Surrogate-model predictions

Crystal	Method	Remark	Result
cubic ThN(100) on hexagonal YCuO2(10-10)	surrogate r²SCAN+rVV10	this method failed a lab check: work of separation	work of separation per unit area 1.8 J/m2
orthorhombic LiC(101) on cubic PbS(100)	surrogate r²SCAN+rVV10	-	work of separation per unit area 0.4 J/m2
PbWO4(001) with a Ca(001) overlayer	surrogate r²SCAN+rVV10	this method failed a lab check: a work of adhesion's change between two substrates	interface separation energy 1.5 J/m2
tetragonal Ba2ZnN2(110) on orthorhombic MgB7(011)	surrogate r²SCAN+rVV10	-	work of separation per unit area 1.7 J/m2
cubic AlAs(111)A on trigonal CaCd2Sb2(0001)	surrogate r²SCAN+rVV10	-	work of separation per unit area 0.9 J/m2
cubic CoO(100) on trigonal HfSe2(0001)	surrogate r²SCAN+rVV10	-	work of separation per unit area 0.7 J/m2
orthorhombic ZrPtGe(100) on tetragonal Sr4P2O(001)	surrogate r²SCAN+rVV10	this method failed a lab check: work of separation	work of separation per unit area 1.8 J/m2
cubic VH2(111) on hexagonal Ni3N(0001)	surrogate r²SCAN+rVV10	-	work of separation per unit area 3.5 J/m2
cubic Cu3Au(100) on tetragonal Ti5Se4(110)	surrogate r²SCAN+rVV10	-	work of separation per unit area 1.6 J/m2
Fm-3m HoTe(100) on P63mc KSnAs(10-10)	surrogate r²SCAN+rVV10	this method failed a lab check: work of separation	work of separation per unit area 0.8 J/m2
cubic FeRh(110) on hexagonal SrAgP(10-10)	surrogate r²SCAN+rVV10	this method failed a lab check: work of separation	work of separation per unit area 1.7 J/m2
Fm-3m Li2S(110) on I-42d AgAlS2(101)	surrogate r²SCAN+rVV10	-	work of separation per unit area 0.6 J/m2
Pm-3m TbMg(100) on P43212 SiO2(101)	surrogate r²SCAN+rVV10	this method failed a lab check: work of separation	work of separation per unit area 3.2 J/m2
hexagonal Be(10-11) on orthorhombic V3B4(001)	surrogate r²SCAN+rVV10	-	work of separation per unit area 4.1 J/m2
tetragonal La2O2Te(101) on tetragonal Tb2O2Te(101)	surrogate r²SCAN+rVV10	-	work of separation per unit area 1.9 J/m2
cubic Al(110) on cubic Li2AgSb(110)	surrogate r²SCAN+rVV10	this method failed a lab check: work of separation	work of separation per unit area 1.2 J/m2
orthorhombic RuAl2(001) on trigonal HfS2(0001)	surrogate r²SCAN+rVV10	-	work of separation per unit area 0.7 J/m2
cubic KMgH3(110) on orthorhombic CdP2(100)	surrogate r²SCAN+rVV10	-	work of separation per unit area 0.8 J/m2
I4/mmm TaNi2(001) on Fm-3m Na2S(111)	surrogate r²SCAN+rVV10	this method failed a lab check: work of separation	work of separation per unit area 0.8 J/m2
hexagonal WC(10-10) on tetragonal LaCuOSe(101)	surrogate r²SCAN+rVV10	this method failed a lab check: work of separation	work of separation per unit area 1 J/m2
hexagonal MnTe(0001) on rhombohedral RbHoS2(0001)	surrogate r²SCAN+rVV10	-	work of separation per unit area 0.3 J/m2
hexagonal Ru2B3(10-10) on rhombohedral PdCoO2(01-12)	surrogate r²SCAN+rVV10	-	work of separation per unit area 3.4 J/m2
Fm-3m YSe(100) on Fm-3m ScSb(100)	surrogate r²SCAN+rVV10	-	work of separation per unit area 1.4 J/m2
tetragonal CdSiAs2(110) on tetragonal AgAlS2(110)	surrogate r²SCAN+rVV10	-	work of separation per unit area 0.7 J/m2